# Properties predicted by machine learning for materials that may not exist (not first-principles results)

A neutral N vacancy defect in MnN2 (P-4m2) (N-rich regime) was studied in ML-DFT-r2SCAN, where its E_f equals 0.41 eV.
Within ML-DFT-r2SCAN, Sc5Zn2N3 (10-11) (R-3m) is found to have a γ_surf of 1.44 J/m2.
Within ML-r2SCAN+rVV10 with HSE06 band edges, ZnO(11-20) deposited on SrTiO3(100), fit 3 is found to have a valence band offset (ZnO relative to SrTiO3) of 0.06 eV.
Within ML-DFT-HSE06, melt-quenched amorphous Ge18Si4Ga3Se60Te15 (remark: a learned potential made the glass) is found to have a predicted E_gap (excl. tail states) of 2.05 eV.
the cuprite-type Cu2O(111)/Ir(001) interface was studied in ML-r2SCAN+rVV10 (remark: this method failed a lab check), where its W_sep equals 2.80 J/m2.
amorphous SiO2/HfO2 with a mixed-oxide dipole layer (75% La, 25% V) was studied in ML-DFT-r2SCAN (remark: a learned potential made the glass; this method failed a lab check; the HfO2 is largely crystalline), where its ΔV_T equals -0.502 V.
Within ML-r2SCAN+rVV10, C10H9CuN2O8 (P-1) is found to have a K_0 of 24.8 GPa.
C2H12B2N2 (P2_1/c) was studied in ML-DFT-HSE06, where its low-frequency dielectric constant equals 3.98.
Within ML-DFT-r2SCAN, Ga3Ru2Mg2B (Cm) is found to have a K_0 of 112 GPa.
Ta2Ni(101) on SrTiO3(100) was studied in ML-r2SCAN+rVV10 (remark: this method failed a lab check), where its W_sep equals 2.96 J/m2.
Cd3Tl2Te3Se (C2/c) (T = 300 K) was studied in ML-r2SCAN+rVV10, where its lattice contribution to thermal conductivity in the isotopically pure limit equals 0.35 W/(m·K).
Within ML-DFT-r2SCAN, InRbSiO4 (10-11) (R-3) is found to have a γ_surf of 0.68 J/m2.
Within ML-r2SCAN+rVV10, the orthorhombic perovskite-type SrSnO3(001)/Co(0001) interface (remark: this method failed a lab check) is found to have a W_sep of 2.00 J/m2.
HfCuTh2 (Amm2) was studied in ML-DFT-r2SCAN, where its predicted E_gap equals 0.00 eV.
melt-quenched amorphous Ge15Se34Te51 was studied in ML-r2SCAN with HSE06's shift (remark: a learned potential made the glass; this method failed a lab check), where its predicted E_g (Tauc) equals 0.86 eV.
Within ML-DFT-HSE06, C15Li18Cl2O (C2) is found to have a predicted E_gap of 2.71 eV.
In0.3125Al0.6875As0.375P0.625/Si on Si0.375Ge0.625(001) was studied in ML-HSE06 + SOC (remark: this method failed a lab check), where its conduction band offset (Si relative to In0.3125Al0.6875As0.375P0.625) equals -0.56 eV.
A dilute Sn impurity in Au (Fm-3m) was studied in ML-DFT-r2SCAN, where its solution energy E_sol (elemental solute reference) equals 0.10 eV.
Within ML-DFT-r2SCAN, Ba2SeS (P-4m2) is found to have a valence-band hole effective mass of 1.02 m₀.
Nb2ZrZnS8 (P2) was studied in ML-r2SCAN+rVV10, where its E_f equals -1.19 eV per atom.
Within ML-r2SCAN+rVV10, ZrPtGe(001) on SrAgP(0001) (remark: this method failed a lab check) is found to have a W_sep of 1.64 J/m2.
Within ML-r2SCAN+rVV10, CaF2(110) on NaBr(100) (remark: this method failed a lab check) is found to have a W_sep of 0.37 J/m2.
Mn3(SeO3)3·H2O (P-1) was studied in ML-DFT-r2SCAN, where its E_f equals -1.32 eV per atom.
Within ML-DFT-r2SCAN, InAg4Y3 (P4/mmm) is found to have an E_f of -0.34 eV per atom.